Neither calculated nor measured, every value below is a machine-learned model's estimate of what the named method would find. Some random noise has been added.

For the segregation energy (minimum dopant energy over interface sites minus its energy within the semiconductor) for a single F interstitial at the amorphous ZrO1.71N0.19/SiGe3(001) interface (remark: an idealized interface; a learned potential made the glass), the estimated r2SCAN value is -1.75 eV.
We report the estimated r2SCAN interfacial dopant segregation energy for Ta at an interstitial site at the interface between V3B2 and Si(001) (remark: an idealized interface) as about -2.6 eV.
If you need the solute segregation energy (energy with the dopant at its preferred interface site less that with it in the semiconductor) for Na at an interstitial site at the Cr3Ga/Si(111) interface (remark: an idealized interface), estimated r2SCAN gives -0.41 eV.
According to estimated r2SCAN, the segregation energy (dopant energy at the best interface site minus that inside the semiconductor) for Al on a host lattice site at the Hf (hcp)/Si(001) interface (remark: an idealized interface) equals -1.4 eV.
For a system consisting of Ga occupying one Ge site at the interface of Ge(001) with an overlayer of ErSi (remark: an idealized interface), the estimated r2SCAN bulk-to-interface transfer energy (dopant energy at the best interface site minus that in the semiconductor) is -0.5 eV.
For the Fe interstitial where Mo3Si meets Ge(111) (remark: an idealized interface), the interfacial dopant segregation energy expected from estimated r2SCAN is about -3.7 eV.
Question: For the YH2/Si(001) heterointerface hosting the Pd interstitial (remark: an idealized interface), what is the interface segregation energy (lowest-energy interface site minus semiconductor bulk site) in estimated r2SCAN? Answer: -1.0 eV.
At the estimated r2SCAN level, the segregation energy per atom (most stable interface position minus a position inside the semiconductor) for Ag at an interstitial site at the junction of Hf5Ge3 and Si(110) (remark: an idealized interface) is about -2.97 eV.
We consider an interface between ScGe and Si(110) containing interstitial Ta (remark: an idealized interface), for which the estimated r2SCAN interfacial dopant segregation energy is -3.35 eV.
The table lists the estimated r2SCAN best-site segregation energy (interface minus semiconductor interior) for one Mg atom in place of a host Si atom at the plane of contact between Pb and Si(001) (remark: an idealized interface) as -2.27 eV.
We consider one F atom in an interstitial position sitting between the Mg film and the Si(001) surface (remark: an idealized interface), for which the estimated r2SCAN segregation energy per dopant atom is -2.6 eV.
The estimated r2SCAN number for the segregation energy (negative when the best interface site is more stable than a site inside the semiconductor) of an interface between Ti (hcp) and SiGe(001) containing one Se atom in place of a host Si atom (remark: an idealized interface) is about -3.10 eV.
For one Se atom in place of a host Si atom where LaCu2 (relaxed from COD 1524225) meets Si(111) (remark: an idealized interface), the estimated r2SCAN best-site segregation energy (interface minus semiconductor interior) is -1.91 eV.
The estimated r2SCAN bulk-to-interface segregation energy for an extra Co atom between lattice sites at the interface of SiGe3(001) with an overlayer of amorphous ZrO1.71N0.19 (remark: an idealized interface; a learned potential made the glass) is -0.32 eV.
